Rough figures, taken from calculations and perturbed at random

We ran approximate HSE06 on In substituting for Si and B substituting for Si side by side in c-Si and found that its reaction energy gain for B_Si(-1) + In_Si(-1) → B_Si–In_Si(-2) is -0.16 eV.
When a single H interstitial next to one Sc atom in place of a host Hf atom in Hf0.5Zr0.5O2 in hafnia's polar orthorhombic form, with Hf and Zr in alternate (001) planes is calculated with approximate HSE06, the binding energy of the -2 complex is -0.01 eV.
We ran approximate r2SCAN on substitutional Nb on the Ni sublattice diffusing with a Ni vacancy in Ni (fcc) and found that its hopping barrier for long-range diffusion (in all three dimensions) is 1.26 eV.
When an extra, interstitial H atom paired with a H atom at an interstitial site in polar orthorhombic HfO2 is calculated with approximate HSE06, the E_B (neutral) is 3.49 eV.
When Al in place of one Ga atom beside Al in place of one Ga atom in InGaZnO4 (P2/m) (an ordered alloy) is calculated with approximate HSE06, the binding energy with the Fermi level at the valence band's top is -0.1 eV.
We ran approximate HSE06 on F at an interstitial site with the Zn_Ga substitutional defect as its nearest neighbour in wurtzite GaN (remark: Zn_Ga–F_i can rearrange into a lower defect; F_i can rearrange into a lower defect) and found that its binding energy (positive if they attract) (Zn_Ga(-1) + F_i(0) → Zn_Ga–F_i(-1)) is 0.73 eV.
We ran approximate HSE06 on Mo on the W sublattice in the first coordination shell of a single W vacancy in bulk 2H-WSe2 (remark: at or just beyond a band edge in HSE06) and found that its +1/0 thermodynamic level (from VBM) is -0.24 eV.
We ran approximate HSE06 on Si at a site normally held by B immediately neighbouring substitutional Al on the B site in h-BN (P63/mmc) and found that its E(+1/0) − E_VBM is 2.84 eV.
We ran approximate HSE06 on a vacancy on the Ge site in diamond-cubic Ge (Fd-3m) and found that its 0/-1 level, VBM-referenced is 0.32 eV.
When Te hopping via vacancies in SiC (P63mc) (4H, on Si's site, paired with a vacancy of Si, charge -2) is calculated with approximate r2SCAN, the migration barrier (within the (0 0 1) plane) is 4.73 eV.
We ran approximate HSE06 on a nearest-neighbor pair of Mg at a Si site and substitutional B on the Si sublattice in α-quartz SiO2 (remark: the host may rearrange around Mg_Si(0)) and found that its pair binding energy at total charge 0 is 3.17 eV.
We ran approximate HSE06 on substitutional Se on the As site immediately neighbouring substitutional Cu on the Ga site in zinc-blende GaAs and found that its binding energy (attraction positive) for Cu_Ga(-1) + Se_As(+1) → Cu_Ga–Se_As(0) is 0.31 eV.
We ran approximate HSE06 on a single Si atom replacing Al paired with Sr on the La sublattice at nearest-neighbour distance in rhombohedral LaAlO3 (R-3c) and found that its pair binding energy for a Fermi level at the valence band's top is 0.46 eV.
We ran approximate HSE06 on Zn at a site normally held by Al adjacent to C occupying one Al site in α-Al2O3 and found that its -1/-2 charge-state transition energy above the VBM is 5.08 eV.
We ran approximate HSE06 on Ge on the Zr sublattice immediately neighbouring substitutional Al on the Zr site in monoclinic ZrO2 (P21/c) and found that its location of ε(-1/-3) above the valence band edge is 3.27 eV.
We ran approximate HSE06 on the N_O-Zr_In pair in c-In2O3 and found that its energy lowering upon pairing, N_O(+1) + Zr_In(+1) → N_O–Zr_In(+2) is 0.34 eV.